Learned estimates of DFT results for possibly hypothetical materials (not first-principles results):

With ML-r2SCAN meta-GGA, we obtain for U5Tl15Te12Se18Cl15 (space group P21212) an energy separation between the two lowest conduction bands of 0.0 eV.
With ML-r2SCAN meta-GGA, we obtain for TmBi2O4Cl (space group P4/mmm) an energy separation between the two lowest conduction bands of 2.3 eV.
With ML-r2SCAN meta-GGA, we obtain for Sr2MgSn2O7 (strontium magnesium tin oxide) (space group P-421m, no. 113) an energy separation between the two lowest conduction bands of 2.0 eV.
With ML-r2SCAN meta-GGA, we obtain for SrCaZnF6 (strontium calcium zinc fluoride) (space group Imma, no. 74) an energy separation between the two lowest conduction bands of 2.2 eV.